Rough figures, taken from calculations and perturbed at random.

If you need the solute-vacancy binding energy (positive if they attract) for vacancy-mediated Ge diffusion on the W sublattice in bcc tungsten (Im-3m), approximate r²SCAN gives about 0.7 eV.
Here the binding energy (positive if they attract) (Fermi level at the valence band's top) for the As–Be complex (AsN–BeGa) in wurtzite gallium nitride (P63mc) (remark: As_N–Be_Ga(+4) can rearrange into a lower defect; As_N–Be_Ga(+4) has rearranged away from the named sites; As_N–Be_Ga(+4) may not be converged; As_N–Be_Ga can rearrange into a lower defect) is given by approximate HSE06 as 2.71 eV.
Based on approximate HSE06, the binding energy (positive if they attract) (between neutral defects) for the F–vacancy complex (FO–VBe) in bromellite (beryllium oxide) is estimated at 8.40 eV.
If approximate HSE06 is used for P_{i} migration in rock salt magnesium oxide (Fm-3m, q=+3), the resulting migration barrier (in all three dimensions) is about 1.56 eV.
Checked the approximate HSE06 transition level above valence band (0/-1) for the Ti–vacancy complex (TiSi–VN) in β-silicon nitride and got about 2.59 eV.
The approximate HSE06 metastable transition level above valence band (-3/-4) for the Si–O complex (Si_{Hf}–O_{i}) in monoclinic hafnium oxide (P21/c) (remark: some electrons of Si_Hf–O_i(-4) may be the host's own; Si_Hf–O_i(-4) may not be converged) is about 4.8 eV.
For the Mg–O complex (Mg_{Zn}–O_{i}) in IGZO (InGaZnO4) (P2/m, an ordered alloy), we find the approximate r²SCAN transition level above valence band (+1/0) to be -0.03 eV.
Turning to the Mo Σ9(221) GB with interstitial S at site 2, the approximate r²SCAN segregation energy per defect amounts to about -2.61 eV.
Estimated transition level above valence band (+5/+2) for Cl on O's site next to interstitial O in α-Al2O3 (R-3c) (remark: Cl_O–O_i(+5) can rearrange into a lower defect; Cl_O–O_i(+5) has rearranged away from the named sites; Cl_O–O_i(+5) may not be converged) (approximate PBE0): 0.46 eV.
The approximate r²SCAN value of the lowest energy found relative to the nearest pair (charge -2, 4.2 Å apart) for the N–Sc complex (NO–ScHf) in ordered Hf0.5Zr0.5O2 (Pc, an ordered alloy) is about -0.21 eV.
